Estimated by a model fitted to DFT

Calculations on a nearest-neighbor S_{C}–S_{C} pair in 4H-SiC in P6_3mc with ML-estimated HSE06 yield a binding energy (positive if they attract) (S_C(+2) + S_C(+2) → S_C–S_C(+4)) of -1.84 eV.